Estimates, from a fitted model

Columns: ML-estimated average atomic volume [Å³]; ML-estimated energy of formation [eV atom⁻¹]; ML-estimated highest optical mode frequency [cm⁻¹]; ML-estimated melting point [kelvins]
IrTiBa2O6 (I4/m, tetragonal): 13.2, -2.63, 743, 1999
KP2Ru2C4Cl2O24: 15.7, -1.21, 1730, 602
CrNaKO4 (Pna2_1, orthorhombic): 15.8, -2.03, 932, 951
SnMo1.96O0.04: 17.0, 0.03, 313, 1829
Ag2CdGe: 18.1, 0.02, 161, 779
SrYGe4N7: 13.1, -0.70, 898, 1871
Cc Si8H7AsClNO: 16.4, -0.33, 2174, 651
Hf2Si3Co4: 13.2, -0.75, 458, 2070
Tb2RbSiIO9: 14.4, -2.58, 945, 1555
Ir3C10N2O12 (P2_1/c, monoclinic): 16.7, -0.83, 2354, 758
Te3AuCBrNF6: 21, -1.03, 1396, 489
AgH4I6O2F3: 21, -0.73, 1768, 436
Dy3As2: 25, -1.41, 207, 2310
POsSe3NCl9O5 (P2_1/c, monoclinic): 23, -0.76, 1208, 416
Ag3NdO2: 16.5, -1.41, 396, 1454
Rb2CdH4Se2O10: 14.0, -1.26, 2024, 752